Estimated by a model fitted to DFT

We ran ML-estimated HSE06 on Si on the Sn sublattice paired with Si on the Sn sublattice at nearest-neighbour distance in rutile SnO2 (space group P42/mnm) (remark: shallow levels aren't counted) and found that its ε(+2/+1) above the valence band maximum is 0.3 eV. We ran ML-estimated HSE06 on Ga on Al's site next to interstitial vanadium (V, which isn't a vacancy) in α-Al2O3 (space group R-3c) (remark: shallow levels aren't counted) and found that its transition level above valence band (+3/+2) is 2.26 eV.